Machine-learning estimates for known or invented materials

* BeZn4S5 (I-4m2), Nb_Zn, at the defect's most favorable μ limit: ML-r2SCAN with HSE06 band edges (remark: further charges may be stable) defect formation energy E^f for a mid-gap Fermi level 2.4 eV